# Neural-network predictions for real and hypothetical materials (not calculations)

- Na3Tm2AlSe6 in C2/m, No. 12, Mg-for-Al substitution: ML-r²SCAN+rVV10 with HSE06 band edges (remark: further charges may be stable; 4f levels left out) transition level ε(0/-) measured from the VBM 0.24 eV
- octalithium plumbate (Li8PbO6) in R-3, No. 148, Al-for-Pb substitution: ML-hybrid DFT (HSE06) (remark: further charges may be stable) transition level ε(0/-) measured from the VBM 1.12 eV
- Li2EuGeS4 in P1, No. 1, Ge monovacancy: ML-hybrid DFT (HSE06) (remark: further charges may be stable) transition level ε(0/-) measured from the VBM 1.01 eV
- TaN2H in R3m, No. 160, N antisite on the H site: ML-r²SCAN with HSE06 band edges (remark: further charges may be stable) transition level ε(0/-) measured from the VBM 2.17 eV